{"formula": "calcium indium oxide (Ca4InO5)", "sg": "I4/m, #87", "case": "(110) facet", "xc": "ML-r2SCAN", "work function [eV]": 2.7}
{"formula": "potassium lanthanum tantalum oxide (KLa2TaO6)", "sg": "P-1, #2", "xc": "ML-r2SCAN", "static dielectric constant": 15}
{"formula": "As2CdCu3O26Ta2W4", "sg": "P-1, #2", "xc": "ML-r2SCAN", "hole mass [m_e]": 11}
{"formula": "Ca-Cu-Al compound CaCu3Al2", "sg": "P6/mmm, #191", "case": "(20-21) facet", "xc": "ML-r2SCAN", "surface energy [J/m²]": 1.3}
{"formula": "nickel ruthenium phosphide (NiRuP)", "sg": "F-43m, #216", "case": "(100) facet", "xc": "ML-RPBE", "adsorption energy of O by RPBE [eV]": 0.1}
{"formula": "SnTa on amorphous HfO2", "xc": "ML-r2SCAN", "remark": "a learned potential made the glass", "unrelaxed work of separation [J/m²]": 0.5}
{"formula": "Sr-Ag-In compound Sr8AgIn2", "sg": "C2/m, #12", "xc": "ML-r2SCAN", "formation energy [eV per atom]": -0.3}
{"formula": "Ag2Au7GeY2", "sg": "P4/mmm, #123", "xc": "ML-r2SCAN", "phonon-limited resistivity at 300 K [μΩ cm]": 24}
{"formula": "amorphous As18Ge45Ga11Se26", "xc": "ML-r2SCAN with HSE06's shift", "remark": "a learned potential made the glass; this method failed a lab check", "predicted Tauc gap [eV]": 0.6}
{"formula": "lithium potassium chromium fluoride (LiK2CrF6)", "sg": "Fm-3m, #225", "xc": "ML-HSE06", "predicted band gap [eV]": 5.9}
{"formula": "AuSn (10-10)/cubic La (100) interface", "xc": "ML-r2SCAN+rVV10", "remark": "this method failed a lab check", "work of separation [J/m²]": 2.4}
{"formula": "Li24CuNb7O28", "sg": "P1", "xc": "ML-HSE06", "predicted band gap [eV]": 1.7}
{"formula": "Sc-Co-Ni-Al compound Sc2CoNiAl10", "sg": "P-3m1, #164", "xc": "ML-r2SCAN", "plasma frequency [eV]": 3.8}
{"formula": "amorphous Ta0.45Al0.38Si0.17Ox", "xc": "ML-r2SCAN+rVV10", "remark": "a learned potential made the glass", "formation energy [eV/atom]": -3.1}
{"formula": "Ir (111)/BaO-ended BaSnO3 (001) interface", "xc": "ML-r2SCAN+rVV10 with HSE06 band edges", "electron barrier [eV]": 0.3}
{"formula": "Sc-Zr-Zn compound Sc2Zr2Zn", "sg": "I4/mmm, #139", "case": "(112) facet", "xc": "ML-r2SCAN", "work function [eV]": 3.5}